Neural-network predictions for real and hypothetical materials (not simulated directly)

Within ML-r2SCAN meta-GGA, Li3InO3(1-20) (P1, no. 1) is found to have an ionization energy of 4.94 eV.